These calculated values have been blurred a little, so none is exact

BN (P63/mmc), interstitial Au diffusion, hexagonal, charge -1
functional: approximate r2SCAN
energy barrier for diffusion (excluding formation) (within the (0 0 1) plane): 0.14 eV